{"compound": "LaY3Se4", "space_group": "P63/mmc", "method": "ML-r2SCAN+rVV10", "G [GPa]": 39.1}
{"compound": "C17H14CuSb5S", "space_group": "P-1", "method": "ML-r2SCAN+rVV10", "G [GPa]": 8.1}
{"compound": "AlZnCuSe3", "space_group": "P212121, #19", "method": "ML-r2SCAN+rVV10", "G [GPa]": 29.2}
{"compound": "Pd4Mo3ReCu24", "space_group": "Cm, #8", "method": "ML-r2SCAN meta-GGA", "G [GPa]": 61}
{"compound": "InAu3Na2", "space_group": "R-3m, #166", "method": "ML-r2SCAN meta-GGA", "G [GPa]": 24.3}
{"compound": "BiCs3P7", "space_group": "P-3m1, #164", "method": "ML-r2SCAN+D4", "G [GPa]": 9.2}
{"compound": "Y2Al12GaCu3Re", "space_group": "P4/mmm", "method": "ML-r2SCAN meta-GGA", "G [GPa]": 70}
{"compound": "Pd10In5Y2Sr3", "space_group": "P-4m2, #115", "method": "ML-r2SCAN meta-GGA", "G [GPa]": 23.7}
{"compound": "ScCu5O4", "space_group": "P21/c, #14", "method": "ML-r2SCAN meta-GGA", "G [GPa]": 21.2}
{"compound": "SnGe4Te10Rh2Pb", "space_group": "P21, #4", "method": "ML-r2SCAN+rVV10", "G [GPa]": 22.1}
{"compound": "Nb2AlVO9", "space_group": "Pm", "method": "ML-r2SCAN+rVV10", "G [GPa]": 60}
{"compound": "CaB2Rh16", "space_group": "Cm, #8", "method": "ML-r2SCAN meta-GGA", "G [GPa]": 102}
{"compound": "Zr2Ta3Si", "space_group": "P63/mmc", "method": "ML-r2SCAN meta-GGA", "G [GPa]": 59}
{"compound": "PdAl11La", "space_group": "P6/mmm, #191", "method": "ML-r2SCAN meta-GGA", "G [GPa]": 33.9}
{"compound": "Zn3Ir2Nb2Mg", "space_group": "I-42d, #122", "method": "ML-r2SCAN meta-GGA", "G [GPa]": 59}
{"compound": "Cs2NaGdBr6", "space_group": "Fm-3m", "method": "ML-r2SCAN meta-GGA", "G [GPa]": 9.5}
{"compound": "Sr2C", "space_group": "P4/mmm, #123", "method": "ML-r2SCAN meta-GGA", "G [GPa]": 12.8}
{"compound": "Na15Cu3SiPb4", "space_group": "P-3m1, #164", "method": "ML-r2SCAN meta-GGA", "G [GPa]": 10.5}
{"compound": "VMgSr3As2O9", "space_group": "P-1, #2", "method": "ML-r2SCAN meta-GGA", "G [GPa]": 50}
{"compound": "Sc2HfB6", "space_group": "C2/m, #12", "method": "ML-r2SCAN+rVV10", "G [GPa]": 214}
{"compound": "FeTh", "space_group": "Fm-3m, #225", "method": "ML-DFT-LDA", "G [GPa]": 31.0}
{"compound": "SrBi6O20P4", "space_group": "P-1, #2", "method": "ML-r2SCAN meta-GGA", "G [GPa]": 39.3}
{"compound": "Bi4Pt3", "space_group": "C2/m, #12", "method": "ML-r2SCAN+rVV10", "G [GPa]": 27.2}
{"compound": "RhTaSi", "space_group": "Pnma, #62", "method": "ML-r2SCAN meta-GGA", "G [GPa]": 132}
{"compound": "MoAlScO6", "space_group": "I4/mmm, #139", "method": "ML-r2SCAN meta-GGA", "G [GPa]": 104}
{"compound": "La9Y3Ta10Ge24W6", "space_group": "R3m, #160", "method": "ML-r2SCAN meta-GGA", "G [GPa]": 77}
{"compound": "Ga2Zr3", "space_group": "P4132, #213", "method": "ML-r2SCAN meta-GGA", "G [GPa]": 61}
{"compound": "MnInCuS3", "space_group": "P21/m, #11", "method": "ML-r2SCAN meta-GGA", "G [GPa]": 21.7}
{"compound": "Sn2Al6Co", "space_group": "P-62m, #189", "method": "ML-r2SCAN meta-GGA", "G [GPa]": 34.8}
{"compound": "AlZn3As3", "space_group": "P2/m, #10", "method": "ML-r2SCAN+rVV10", "G [GPa]": 33.1}
{"compound": "W2Re2Fe6ZnMn", "space_group": "P-1, #2", "method": "ML-r2SCAN meta-GGA", "G [GPa]": 90}
{"compound": "NiFeLa2N2", "space_group": "Pbam, #55", "method": "ML-r2SCAN+rVV10", "G [GPa]": 55}